Estimated by a model fitted to DFT

surrogate DFT-HSE06 gives Fe on Al's site next to Mg on Al's site in wurtzite AlN (space group P63mc) an E_bind (Fe_Al[0] + Mg_Al[1-] ⇌ (Fe_Al–Mg_Al)[1-], isolated defects minus complex) of 0.08 eV.
ML-predicted DFT-HSE06 predicts that a nearest-neighbor V_Si–Sb_Si pair in 4H-SiC has an E_bind (Sb_Si[1+] + V_Si[3-] ⇌ (Sb_Si–V_Si)[2-], isolated defects minus complex) of 1.66 eV.
ML-DFT-HSE06 gives N on O's site next to Sn on Hf's site in monoclinic HfO2 (space group P21/c) an E_bind (N_O[3+] + Sn_Hf[0] ⇌ (N_O–Sn_Hf)[3+], isolated defects minus complex) of 0.59 eV.
surrogate DFT-HSE06 gives a nearest-neighbor Zn_Si–Cl_O pair in sinoite (Si2N2O) an E_bind (Cl_O[1+] + Zn_Si[2-] ⇌ (Cl_O–Zn_Si)[1-], isolated defects minus complex) of 2.6 eV.
ML-estimated DFT-HSE06 predicts that a nearest-neighbor S_O–C_O pair in rutile (TiO2) has an E_bind (C_O[4+] + S_O[0] ⇌ (C_O–S_O)[4+], isolated defects minus complex) of 0.59 eV.
ML-estimated DFT-HSE06 predicts that a nearest-neighbor Zr_Si–Ba_Si pair in low quartz (SiO2) has an E_bind (Ba_Si[2+] + Zr_Si[0] ⇌ (Ba_Si–Zr_Si)[2+], isolated defects minus complex) of 0.84 eV.
ML-estimated DFT-HSE06 gives Sn on B's site next to interstitial F in h-BN (space group P63/mmc) an E_bind (Sn_B[0] + F_i[1-] ⇌ (Sn_B–F_i)[1-], isolated defects minus complex) of 1.14 eV.
ML-DFT-HSE06 gives Al on Sc's site next to a vacancy of Sc in cubic Sc2O3 (space group Ia-3) an E_bind (Al_Sc[0] + V_Sc[3-] ⇌ (Al_Sc–V_Sc)[3-], isolated defects minus complex) of 0.38 eV.